formula & method & remark & work of separation W_sep without relaxation [J m⁻²] \\
\hline
interface between crystalline MoTaN2 and a-SiO2 & ML-DFT (r2SCAN) & a learned potential made the glass & 0.7 \\